Q: What does ML-DFT (r2SCAN) give for Sc2Rh2In [Immm]?
A: The lowest bulk plasmon energy is 12.2 eV.